Predictions of a model fitted to DFT for possibly hypothetical materials:

Within ML-r2SCAN, quasi-harmonic to first order, PdPb [P6<sub>3</sub>/mmc] is found to have a mean linear thermal expansion coefficient at 300 K from r2SCAN of 14.6 10⁻⁶/K.

KPb<sub>5</sub>AlO<sub>12</sub> [C2/m] was studied in ML-r2SCAN, quasi-harmonic to first order, where its mean linear thermal expansion coefficient at 300 K from r2SCAN equals 9.7 10⁻⁶/K.

PdHg [P6<sub>3</sub>/mmc] was studied in ML-r2SCAN, quasi-harmonic to first order, where its mean linear thermal expansion coefficient at 300 K from r2SCAN equals 19.7 10⁻⁶/K.

Within ML-r2SCAN, quasi-harmonic to first order, Sn<sub>4</sub>PdO<sub>5</sub> [P4<sub>2</sub>/m] is found to have a mean linear thermal expansion coefficient at 300 K from r2SCAN of 8.8 10⁻⁶/K.

Within ML-DFT (r2SCAN), Ga<sub>4</sub>C<sub>3</sub> [R-3m] is found to have a mean linear CTE at 300 K of 7.2 10⁻⁶/K.

Within ML-r2SCAN, quasi-harmonic to first order, AgBiO(SeO4) [C2] is found to have a mean linear thermal expansion coefficient at 300 K from r2SCAN of 14.0 10⁻⁶/K.

Within ML-r2SCAN+rVV10, quasi-harmonic to first order, Ba<sub>12</sub>Sb<sub>5</sub>P<sub>2</sub> [C2/m] is found to have a mean linear thermal expansion coefficient at 300 K from r2SCAN of 13.6 10⁻⁶/K.

Within ML-r2SCAN, quasi-harmonic to first order, Sc<sub>2</sub>Si [Pnma] is found to have a mean linear thermal expansion coefficient at 300 K from r2SCAN of 10.1 10⁻⁶/K.